Machine-learning estimates for real and hypothetical materials

[ML-DFT-r2SCAN] Ac2MgSiO6 (P-1): electronic contribution to the dielectric constant from r2SCAN = 3.85
[ML-DFT-r2SCAN] ordered Al0.25Ga0.75N (P-1): high-frequency dielectric constant = 5.09
[ML-DFT-HSE06] Ba2AcTaO6 (C2/m): high-frequency dielectric constant = 3.98
[ML-DFT-HSE06] Rb9Tl4Fe2Cl27 (Pmma): high-frequency dielectric constant = 3.09
[ML-DFT-HSE06] EuGeS3 (P-1): high-frequency dielectric constant = 5.42
[ML-DFT-r2SCAN] Ba2H3I (P-3m1): high-frequency dielectric constant = 4.11
[ML-HSE06, on the structure from r2SCAN+U] Zn2Mg3CrO8 (R-3m): high-frequency dielectric constant = 4.48
[ML-DFT-r2SCAN] Pa7VGa8O32 (Cc): high-frequency dielectric constant = 4.69
[ML-DFT-r2SCAN] SrGeSe2 (P21/c): electronic contribution to the dielectric constant from r2SCAN = 7.35
[ML-DFT-HSE06] Be6Zn2CdTe9 (I-42m): high-frequency dielectric constant = 6.99
[ML-r2SCAN and r2SCAN+rVV10] MgCo2Se3 (Imm2): high-frequency dielectric constant = 6.84
[ML-DFT-r2SCAN] Lu2WO6 (Pm): high-frequency dielectric constant = 4.53
[ML-r2SCAN and r2SCAN+rVV10] Mg5Ag2Sb4 (P-42m): high-frequency dielectric constant = 14.2
[ML-DFT-r2SCAN] C18H12 (P21/c): high-frequency dielectric constant = 3.66
[ML-DFT-r2SCAN] KCuGa2S4 (I-4): high-frequency dielectric constant = 5.60
[ML-DFT-r2SCAN] La3Al5GeO14 (P3): high-frequency dielectric constant = 3.46
[ML-DFT-HSE06] Sr3BPS7 (Pnma): high-frequency dielectric constant = 4.38
[ML-DFT-r2SCAN] KSmPdO3 (C2/m): high-frequency dielectric constant = 4.94
[ML-HSE06, on the structure from r2SCAN+rVV10] Cs8NdSm7P16S48 (C2/c): optical dielectric constant ε∞ calculated with HSE06 = 4.42
[ML-r2SCAN+U and HSE06] Ra6Fe2Ni3Se6O30 (P-1): high-frequency dielectric constant = 3.30
[ML-DFT-r2SCAN] La2Pb2O5 (P42/m): high-frequency dielectric constant = 4.97
[ML-DFT-r2SCAN] RaSr3Tc4H36 (P4/mbm): electronic contribution to the dielectric constant from r2SCAN = 3.61
[ML-DFT-HSE06] AlPS (Pnma): high-frequency dielectric constant = 5.91
[ML-DFT-r2SCAN] LiBe4B3N6 (I4/mmm): electronic contribution to the dielectric constant from r2SCAN = 3.77
[ML-B3LYP] TlP (F-43m): high-frequency dielectric constant = 15.8
[ML-DFT-r2SCAN] TlFeO2 (P63mc): high-frequency dielectric constant = 5.97
[ML-DFT-HSE06] Ag2MgSe4 (I41/a): high-frequency dielectric constant = 11.7
[ML-DFT-r2SCAN] Ba2ScUS6 (P21/c): electronic contribution to the dielectric constant from r2SCAN = 6.58
[ML-DFT-HSE06] SrSn(BO3)2 (R-3): high-frequency dielectric constant = 2.94
[ML-DFT-r2SCAN] K3OsH7 (Fmm2): high-frequency dielectric constant = 2.99
[ML-r2SCAN+rVV10 and HSE06] C2H4Cl2 (Pnma): high-frequency dielectric constant = 2.53
[ML-DFT-HSE06] HfSn3O5 (Pca21): high-frequency dielectric constant = 5.57